Neural-network predictions for possibly hypothetical materials (not simulated directly).

Q: What does ML-r²SCAN+rVV10 with HSE06 band edges give for ML α-In2Se3 (tetrahedral In down) in contact with graphite (remark: this method failed a lab check)?
A: The electron injection barrier is 0.5 eV.

Q: What does ML-r²SCAN+rVV10 give for ML ZrSe3 in contact with HfSiS?
A: The ideal work of separation (unrelaxed) is 0.3 J/m².

Task: estimate the ML-HSE06 hybrid DFT result for the (310) monoclinic Ba2Hg2ZrS5 surface (No. 12) (from the bulk band edges).
Answer: valence band maximum below the vacuum level 4.7 eV

Q: What does an ML model of the study of a defect (r²SCAN, against HSE06's band edges) give for a Sn atom occupying a Sb lattice site (Sn_Sb) in chalcopyrite CdSiSb2 (remark: further charges may be stable)?
A: The ΔHf of the defect at EF = E_VBM + Eg/2 in its most favorable growth limit is 0.5 eV.

Q: What does ML-r²SCAN with HSE06 band edges give for MoN on InGaP2(001) (remark: this method failed a lab check)?
A: The electron injection barrier is 0.8 eV.

Task: estimate the ML-r2SCAN meta-GGA result for a neutral Pd vacancy in Ti2Pd3 (Cmcm) (Pd-rich).
Answer: ΔEf 2.0 eV

Task: estimate the ML-r2SCAN meta-GGA result for amorphous Ni0.48W0.32Zr0.2 alloy (remark: a learned potential made the glass).
Answer: gravimetric density 12.1 g/cm3

Q: What does ML-r²SCAN+rVV10 give for a-Ge0.6Te0.28S0.12 (remark: a learned potential made the glass)?
A: The energy of formation from the elements is 0.1 eV/atom.

Task: estimate the ML-r²SCAN+rVV10 with HSE06 band edges result for cubic Co3O4(110) covered by orthorhombic MoO3(100).
Answer: VBO (film − the substrate) -1.4 eV

Q: What does ML-r2SCAN meta-GGA give for Nb3Au on amorphous SiO2 (remark: a learned potential made the glass; this method failed a lab check)?
A: The EWF is 4.2 eV.

Q: What does ML-r²SCAN+rVV10 give for amorphous Si26In13Se61 (remark: a learned potential made the glass)?
A: The energy of formation from the elements is -0.4 eV/atom.

Q: What does ML-r2SCAN meta-GGA give for a crystalline Ir3LuN4 gate electrode on amorphous ZrO2, with 4.5 O/nm² at the interface (remark: a learned potential made the glass)?
A: The work of separation W_sep without relaxation is 3.8 J/m².

Task: estimate the ML-r²SCANh result for La3BiO4Cl4 (Amm2) (remark: without LO-TO splitting).
Answer: maximum zone-center phonon frequency (no LO-TO splitting) 511 1/cm

Task: estimate the ML-r²SCAN+rVV10 result for hexagonal Hf(0001) deposited on cubic SrO(100), coincidence cell 2 (remark: this method failed a lab check).
Answer: ideal work of separation (W_sep) 1.2 J/m²

Q: What does ML-r2SCAN meta-GGA give for tetragonal Ta9O21(PO4) (No. 82)?
A: The formation enthalpy is -3.0 eV/atom.

Task: estimate the ML-HSE06 hybrid DFT result for Si9O4N7 (P21).
Answer: estimated band gap Eg 2.2 eV